Ba2ZnPt3Ga4 (P-4m2) was studied in ML-r²SCAN, where its daylight through a 10 nm film equals 29.7 %. SrAu2As2 (C2/m) was studied in ML-r²SCAN, where its daylight through a 10 nm film equals 32.2 %. Ta4TeAu4S7 (Pmmn) was studied in ML-r²SCAN, where its daylight through a 10 nm film equals 38.0 %. Ba3Zr3Zn (Cmcm) was studied in ML-r²SCAN, where its daylight through a 10 nm film equals 27.1 %. VRu2Ni (P4/mmm) was studied in ML-r²SCAN, where its daylight through a 10 nm film equals 7.00 %. Within ML-r²SCAN, SrNiCuIn2 (P4/nmm) is found to have a daylight through a 10 nm film of 37.5 %. Within ML-r²SCAN, Hf4MgInPC (P-4m2) is found to have a daylight through a 10 nm film of 26.3 %. TaPd5Te (P4/mmm) was studied in ML-r²SCAN, where its daylight through a 10 nm film equals 18.1 %. Within ML-r²SCAN+rVV10, Ba11Zn7Sb15Rh (I-4m2) is found to have a daylight through a 10 nm film of 41.0 %. Within ML-r²SCAN, ScRuCuZn (Pmmm) is found to have a daylight through a 10 nm film of 19.7 %. Within ML-r²SCAN+rVV10, TiPoS (R3m) is found to have a daylight through a 10 nm film of 39.2 %. Within ML-r²SCAN+rVV10, Ti2MoS6 (P2/c) is found to have a daylight through a 10 nm film of 43.4 %. Within ML-r²SCAN, SrIr4Zn8 (I4/mmm) is found to have a daylight through a 10 nm film of 46.4 %. Within ML-r²SCAN, Sc2CoCu3 (P4/mmm) is found to have a daylight through a 10 nm film of 31.2 %. La2Ni4CuP3 (P-4m2) was studied in ML-r²SCAN, where its daylight through a 10 nm film equals 31.0 %. Within ML-r²SCAN, Y8Ir4Cu (R-3m) is found to have a daylight through a 10 nm film of 31.5 %.